Within ML-HSE06, cubic Ba<sub>8</sub>Bi<sub>4</sub>Sc<sub>3</sub>GaO<sub>24</sub> [#221] is found to have an estimated band-gap energy of 2.5 eV.
Within ML-r²SCAN, tetragonal Zr<sub>3</sub>Tl<sub>6</sub>CdSn<sub>2</sub>S<sub>12</sub> [#81] is found to have a high-frequency dielectric constant ε<sub>∞</sub> (r2SCAN) of 8.